* La<sub>2</sub>CoB<sub>10</sub> (Pbam): ML-DFT (r2SCAN) T<sub>lum</sub> (film thickness 10 nm) 36.2 %
* Y<sub>12</sub>Ge<sub>3</sub>BiSb<sub>6</sub> (P4/mmm): ML-DFT (r2SCAN) T<sub>lum</sub> (film thickness 10 nm) 33.1 %
* Mg<sub>2</sub>IrGa<sub>2</sub> (C2/m): ML-DFT (r2SCAN) T<sub>lum</sub> (film thickness 10 nm) 28.1 %
* PmAl<sub>3</sub> (R-3m): ML-DFT (r2SCAN) T<sub>lum</sub> (film thickness 10 nm) 15.1 %
* Ca3Ag9Al2 (Immm): ML-DFT (r2SCAN) T<sub>lum</sub> (film thickness 10 nm) 38.4 %
* Ru<sub>2</sub>MoGe (P4<sub>2</sub>/mmc): ML-DFT (r2SCAN) T<sub>lum</sub> (film thickness 10 nm) 11.2 %
* V<sub>3</sub>Mn<sub>2</sub>Ru (P4/mmm): ML-DFT (r2SCAN) T<sub>lum</sub> (film thickness 10 nm) 19.1 %
* Ho<sub>14</sub>Al<sub>2</sub>Cr<sub>12</sub>FeGe<sub>46</sub> (Cmcm): ML-DFT (r2SCAN) T<sub>lum</sub> (film thickness 10 nm) 17.7 %
* Mg<sub>2</sub>Ir<sub>5</sub>ScSi<sub>2</sub> (P4/mbm): ML-DFT (r2SCAN) T<sub>lum</sub> (film thickness 10 nm) 28.9 %
* Pr2Eu3Si18Ni3 (Cmcm): ML-DFT (r2SCAN) T<sub>lum</sub> (film thickness 10 nm) 19.2 %
* Pd<sub>3</sub>Au<sub>2</sub>Bi (P4/mmm): ML-DFT (r2SCAN) T<sub>lum</sub> (film thickness 10 nm) 23.3 %
* Ba<sub>3</sub>YO (Cmcm): ML-r2SCAN+rVV10 T<sub>lum</sub> (film thickness 10 nm) 50.2 %
* BaPd<sub>2</sub>As<sub>2</sub> (Pmmn): ML-DFT (r2SCAN) T<sub>lum</sub> (film thickness 10 nm) 47.0 %
* ZrTa<sub>4</sub> (C2/m): ML-DFT (r2SCAN) T<sub>lum</sub> (film thickness 10 nm) 41.6 %
* Pd<sub>2</sub>In<sub>2</sub>Sn (Cmcm): ML-DFT (r2SCAN) T<sub>lum</sub> (film thickness 10 nm) 21.5 %
* Ba<sub>5</sub>NbIn<sub>2</sub>Pd<sub>4</sub>Au<sub>6</sub> (P-42<sub>1</sub>m): ML-DFT (r2SCAN) T<sub>lum</sub> (film thickness 10 nm) 37.4 %
* Zr<sub>7</sub>Ni<sub>3</sub> (P6<sub>3</sub>mc): ML-DFT (r2SCAN) T<sub>lum</sub> (film thickness 10 nm) 21.2 %
* Na<sub>3</sub>Ga<sub>2</sub>Si<sub>4</sub> (C2/m): ML-DFT (r2SCAN) T<sub>lum</sub> (film thickness 10 nm) 32.7 %
* Hf<sub>8</sub>Ta<sub>3</sub>Si<sub>3</sub>Ni<sub>16</sub>Sn<sub>8</sub> (Cm): ML-DFT (r2SCAN) T<sub>lum</sub> (film thickness 10 nm) 20.0 %
* ScPtAu2 (I-4m2): ML-DFT (r2SCAN) T<sub>lum</sub> (film thickness 10 nm) 17.7 %
* La<sub>2</sub>TiRh<sub>3</sub> (P-3m1): ML-DFT (r2SCAN) T<sub>lum</sub> (film thickness 10 nm) 22.6 %
* HfZrSe<sub>2</sub> (Cmm2): ML-DFT (r2SCAN) T<sub>lum</sub> (film thickness 10 nm) 27.5 %
* NiCo2S6 (P-31m): ML-r2SCAN+rVV10 T<sub>lum</sub> (film thickness 10 nm) 28.7 %
* Zr<sub>2</sub>Se<sub>3</sub> (R-3): ML-r2SCAN+rVV10 T<sub>lum</sub> (film thickness 10 nm) 61.0 %
* Sr<sub>2</sub>Rh<sub>2</sub>Si (C2/c): ML-DFT (r2SCAN) T<sub>lum</sub> (film thickness 10 nm) 30.4 %
* Ca<sub>2</sub>Rh<sub>2</sub>Al (C2/m): ML-DFT (r2SCAN) T<sub>lum</sub> (film thickness 10 nm) 30.1 %
* Ti<sub>2</sub>Ta<sub>3</sub>Si<sub>4</sub> (P2<sub>1</sub>/c): ML-DFT (r2SCAN) T<sub>lum</sub> (film thickness 10 nm) 26.1 %
* Mg3In19Fe3Ni3Sn2 (Pm): ML-DFT (r2SCAN) T<sub>lum</sub> (film thickness 10 nm) 14.5 %
* La<sub>3</sub>Mn<sub>2</sub>Bi<sub>10</sub>Pt<sub>10</sub> (P6<sub>3</sub>mc): ML-DFT (r2SCAN) T<sub>lum</sub> (film thickness 10 nm) 22.6 %
* Y<sub>4</sub>PtAg<sub>3</sub> (Pmm2): ML-DFT (r2SCAN) T<sub>lum</sub> (film thickness 10 nm) 41.6 %
* Y2AlSe4 (Fd-3m): ML-r2SCAN+rVV10 T<sub>lum</sub> (film thickness 10 nm) 89 %
* Y<sub>3</sub>Rh<sub>2</sub>Sn (P4/mmm): ML-DFT (r2SCAN) T<sub>lum</sub> (film thickness 10 nm) 30.7 %